# Machine-learning estimates for materials that may not exist (not first-principles results)

## Si$_{0.41}$Te$_{0.35}$S$_{0.24}$ glass
ML-r²SCAN with HSE06's shift results
remark: a learned potential made the glass; this method failed a lab check
predicted Tauc gap: 1.56 eV

## Sc$_{0.51}$Hf$_{0.49}$O$_{1.745}$ glass
ML-r²SCAN with HSE06's shift results
remark: a learned potential made the glass; this method failed a lab check
predicted Tauc gap: 5.43 eV

## Ti$_{0.6}$Nb$_{0.4}$O$_{2.2}$ glass
ML-r²SCAN with HSE06's shift results
remark: a learned potential made the glass; this method failed a lab check
predicted Tauc gap: 4.05 eV

## HfZrYScO$_{x}$N$_{y}$ glass (Hf:Zr:Y:Sc = 78:9:8:5, O:N = 87:13)
ML-r²SCAN with HSE06's shift results
remark: a learned potential made the glass; this method failed a lab check
predicted Tauc gap: 4.13 eV

## Nb$_{0.25}$Ge$_{0.12}$Se$_{0.63}$ glass
ML-r²SCAN with HSE06's shift results
remark: a learned potential made the glass; this method failed a lab check
predicted Tauc gap: 1.65 eV

## amorphous Ta49Te21Fe16La14 oxide
ML-r²SCAN with HSE06's shift results
remark: a learned potential made the glass; this method failed a lab check
predicted Tauc gap: 4.18 eV

## amorphous Si47In26Te27
ML-r²SCAN with HSE06's shift results
remark: a learned potential made the glass; this method failed a lab check
predicted Tauc gap: 0.60 eV

## Hf$_{0.89}$P$_{0.11}$O$_{2.055}$ glass
ML-r²SCAN with HSE06's shift results
remark: a learned potential made the glass; this method failed a lab check
predicted Tauc gap: 5.57 eV